Estimated by a model fitted to DFT

rutile TiO2, interstitial Li atom paired with B occupying one Ti site at nearest-neighbour distance
functional: surrogate HSE06
binding energy (positive if they attract) (B_Ti(-1) + Li_i(+1) → B_Ti–Li_i(0)): 0.47 eV

Al2O3, interstitially diffusing Ta with charge +3, θ-phase
functional: surrogate r2SCAN
migration enthalpy: 1.31 eV